Compound, Space group, Method, Predicted band-gap energy [eV]
In2CrNbGe7, "Cmmm, no. 65", ML-HSE06, 0.00
Bi5Ga4Nb3O24, "Pbam, no. 55", ML-HSE06, 1.34
Mg12Cu4GeS16, P21, ML-GW (G0W0@HSE06), 2.82
Al3RuHf2, "P63/mmc, no. 194", ML-HSE06, 0.00